Calculated results with some random noise added

Compound  Symmetry  Case  Functional  Ec − ε(+/0) [eV]
monoclinic HfO2  P21/c  Y on Hf's site next to Zr on Hf's site  approximate DFT-HSE06  5.19